Within ML-r2SCAN, ZnGaCrO4 (Imma) is found to have a TD derived from the average phonon frequency of 745 K.

As3NbOSr3 (#62) was studied in ML-r2SCAN+rVV10, where its TD derived from the average phonon frequency equals 342 K.

Within ML-r2SCAN+rVV10, Ba2PI (R-3m) is found to have a TD derived from the average phonon frequency of 198 K.

GaMg3Pd2 (#227) was studied in ML-r2SCAN, where its TD derived from the average phonon frequency equals 329 K.

CsNH2CrO3 (P21/c) was studied in ML-r2SCAN, where its TD derived from the average phonon frequency equals 1364 K.

Within ML-r2SCAN, Ga7Pd3 (#229) is found to have a TD derived from the average phonon frequency of 262 K.

B2Co2Gd (#139) was studied in ML-r2SCAN, where its TD derived from the average phonon frequency equals 654 K.

FeInNb2 (#115) was studied in ML-r2SCAN+rVV10, where its TD derived from the average phonon frequency equals 323 K.

Within ML-r2SCAN, Ba3InMoFeO9 (P63mc) is found to have a TD derived from the average phonon frequency of 568 K.

CrN4Zn3 (#31) was studied in ML-r2SCAN, where its TD derived from the average phonon frequency equals 744 K.

Cs6O6W (#148) was studied in ML-r2SCAN, where its TD derived from the average phonon frequency equals 382 K.

Within ML-r2SCAN, CaCuMoS2Te (#2) is found to have a TD derived from the average phonon frequency of 356 K.

Ni9Ge4Pt3 (Pmna) was studied in ML-r2SCAN, where its TD derived from the average phonon frequency equals 329 K.

Within ML-r2SCAN, B12BrH12K3 (#166) is found to have a TD derived from the average phonon frequency of 1779 K.

Within ML-r2SCAN, Mg2PSe (#160) is found to have a TD derived from the average phonon frequency of 382 K.

CaCu2N2 (#140) was studied in ML-r2SCAN, where its TD derived from the average phonon frequency equals 566 K.

Li3MgMn6O16V (#74) was studied in ML-r2SCAN+rVV10, where its TD derived from the average phonon frequency equals 798 K.

La10O35Ti4Zr6 (#4) was studied in ML-r2SCAN, where its TD derived from the average phonon frequency equals 617 K.

Ca2CuSe5Ti (#146) was studied in ML-r2SCAN, where its TD derived from the average phonon frequency equals 273 K.

InO3PSr3 (#194) was studied in ML-r2SCAN, where its TD derived from the average phonon frequency equals 441 K.

Ca3STe2 (#164) was studied in ML-r2SCAN+rVV10, where its TD derived from the average phonon frequency equals 283 K.

Ni3O8Si (#186) was studied in ML-r2SCAN+U, where its TD derived from the average phonon frequency equals 927 K.

Within ML-r2SCAN, BiInO6S (#163) is found to have a TD derived from the average phonon frequency of 770 K.

FO4Ti2 (#9) was studied in ML-r2SCAN+U, where its TD derived from the average phonon frequency equals 728 K.